Learned estimates of DFT results for possibly hypothetical materials (not first-principles results).

Calculations on orthorhombic K3PrCrH10 (Fmm2, no. 42) with ML-r2SCAN yield an energy separation to the next conduction band of the same spin of 0.39 eV. Calculations on orthorhombic Pd5Ir6Cu (Immm, no. 71) with ML-r2SCAN yield a solar absorptance at zero transmittance of 20.0 %. With ML-r2SCAN, we obtain for tetragonal SrAu12Bi3 (P4/mmm, no. 123) a reflectance (λ = 550 nm) of 60.6 %. With ML-r2SCAN+rVV10, we obtain for tetragonal La4IrAsS2 (P4/mmm, no. 123) an elastic constant C44 of 26.9 GPa. Calculations on tetragonal RbTlOsO4 (I-4, no. 82) with ML-r2SCAN shifted to the HSE06 gap yield a RI at 589 nm (polarization ⊥ c) of 2.20. Calculations on tetragonal NiRh4ZnAl2 (P4/mmm, no. 123) with ML-r2SCAN yield an unscreened Drude ħω_p of 4.49 eV. With ML-r2SCAN, we obtain for La6AuSe2S3 (P4/nmm) a sound velocity vT (shear mode) of 2.31 km/s. With ML-r2SCAN, we obtain for tetragonal TaNb4Cu4Si4 (I4/m, no. 87) a (ρλ)_max (worst transport axis) of 33.2 ×10⁻¹⁶ Ω m².